Properties predicted by machine learning for materials that may not exist:

NiTe2 contact to ML SnS2; ML-r²SCAN+rVV10 with HSE06 band edges (remark: this method failed a lab check); electron barrier 0.25 eV
SrLaMgAsO6 [R3]; ML-r²SCAN; mean electron effective mass 0.57 m_e
Al2Te3Mo2RuS4 [#2], absolute temperature 300 K; ML-r²SCAN+rVV10; isotopically pure lattice thermal conductivity 14.4 W/(m K)
Ba2ZrS4 [P42/ncm]; ML-r²SCAN; mean electron effective mass 0.31 m_e
amorphous In47Si40Ga13 oxide; ML-r²SCAN (remark: a learned potential made the glass); static dielectric constant 9.9
Ca2N/Si(100), with segregated Ba; ML-r²SCAN; interface energy -0.12 J/m²
U3Hf6P10 [P1], (-312) surface; ML-RPBE; adsorption energy of H by RPBE -0.28 eV
non-crystalline Zn-In-Sn-O (cation ratio Zn:In:Sn = 46:28:26); ML-r²SCAN (remark: a learned potential made the glass); static dielectric constant 15.0